# Values estimated by a neural network for known or invented materials

a-Si–Al–O–N (33.2 at.% Si, 3.7 at.% Al, 45.4 at.% O and 17.7 at.% N) by ML-r²SCAN (remark: a learned potential made the glass) => per-atom formation energy -2.31 eV/atom
a-Ge29.6Al4.4O65.9 by ML-r²SCAN (remark: a learned potential made the glass) => per-atom formation energy -2.21 eV/atom